{"compound": "a-SiAlON (21.4 at.% Si, 19 at.% Al, 36.4 at.% O and 23.3 at.% N)", "method": "ML-r²SCAN", "remark": "a learned potential made the glass", "predicted electronic gap counting tail states [eV]": 3.45}